Ca2MgCu4Hf3 (P-4m2, No. 115) by ML-r²SCAN -> plasma energy 2.96 eV
CoAsS (100)/CuGaSe2 (103) stack by ML-r2SCAN+rVV10 with HSE06 band edges -> VBO (CoAsS relative to CuGaSe2) -0.47 eV